Approximate values from a learned model for known or invented materials:

With ML-r²SCAN+U, we obtain for FeSiV3O11 in No. 167 (at 300 K) a lattice thermal conductivity κ_pure of isotopically pure material of 3.22 W m⁻¹ K⁻¹.